# Neural-network predictions for materials that may not exist

ML-r2SCAN gives orthorhombic Co2FeO3 [#36] a largest effective transverse piezoelectric coefficient of a clamped film of 1.04 C/m².